BSiNbO6 in C2/c | ML-DFT (r2SCAN) | predicted minimum direct band gap 3.34 eV
monoclinic C$_{9}$H$_{7}$FN$_{2}$O$_{4}$ in P2$_{1}$ | ML-hybrid DFT (HSE06) | predicted minimum direct band gap 3.82 eV
tetragonal SrAgAsS$_{4}$ in I$\bar{4}$ | ML-hybrid DFT (HSE06) | predicted minimum direct band gap 2.70 eV
triclinic ScCe$_{3}$N$_{5}$ in P$\bar{1}$ | ML-DFT (r2SCAN) | predicted minimum direct band gap 1.34 eV
tetragonal HCeSe$_{4}$ in P4/nbm | ML-r2SCANh | predicted minimum direct band gap 1.52 eV
monoclinic LiTl(BrO$_{3}$)$_{2}$ in C2/c | ML-hybrid DFT (HSE06) | predicted minimum direct band gap 4.61 eV
Li4EuI6 in R-3c | ML-r2SCAN+rVV10 | predicted minimum direct band gap 1.63 eV
orthorhombic Ba$_{2}$CrV$_{11}$O$_{22}$ in Amm2 | ML-r2SCAN+U | predicted minimum direct band gap 0.39 eV
PbTlSeF in P4/nmm | ML-hybrid DFT (HSE06) | predicted minimum direct band gap 1.55 eV
C₁₁H₁₉TlN₂Pd in P1̄, #2 | ML-hybrid DFT (HSE06) | predicted minimum direct band gap 4.19 eV
orthorhombic NaCdF$_{3}$ in Pnma | ML-DFT (r2SCAN) | predicted minimum direct band gap 4.21 eV
orthorhombic Rb$_{5}$OBrCl$_{2}$ in Immm | ML-r2SCAN+rVV10 | predicted minimum direct band gap 1.23 eV
orthorhombic Zn$_{2}$PdO$_{4}$ in Imma | ML-DFT (r2SCAN) | predicted minimum direct band gap 0.60 eV
monoclinic Sr$_{2}$O(SO$_{4}$) in C2/m | ML-DFT (r2SCAN) | predicted minimum direct band gap 3.55 eV
trigonal CeNiCl$_{6}$ in P$\bar{3}$1m | ML-r2SCAN+U+rVV10 | predicted minimum direct band gap 1.59 eV
monoclinic ordered Mg$_{0.5}$Cd$_{0.5}$Cl$_{2}$ in P2$_{1}$/c | ML-hybrid DFT (HSE06) | predicted minimum direct band gap 5.34 eV
rhombohedral K$_{2}$FeTe$_{3}$O$_{12}$ in R$\bar{3}$m | ML-DFT (r2SCAN) | predicted minimum direct band gap 0.48 eV
monoclinic TiCu$_{5}$Ni$_{3}$O$_{10}$ in C2/m | ML-r2SCAN+rVV10 | predicted minimum direct band gap 0.59 eV
trigonal Y$_{3}$GaAl$_{2}$Mo$_{2}$Se$_{13}$ in P312 | ML-HSE06+D3 | predicted minimum direct band gap 1.27 eV
tetragonal potassium tetrafluoroaurate in I4/mcm | ML-hybrid DFT (HSE06) | predicted minimum direct band gap 4.68 eV
AgZnBSe3 in I-4 | ML-hybrid DFT (HSE06) | predicted minimum direct band gap 2.46 eV
NaIrPbH6 in F-43m | ML-r2SCAN+rVV10 | predicted minimum direct band gap 2.61 eV
tetragonal Tb$_{4}$MgBeTe$_{8}$ in I4/mmm | ML-hybrid DFT (HSE06) (remark: 4f levels left out) | predicted minimum direct band gap 0.91 eV
monoclinic CaVCuP$_{4}$O$_{14}$ in P2 | ML-r2SCAN+U | predicted minimum direct band gap 1.07 eV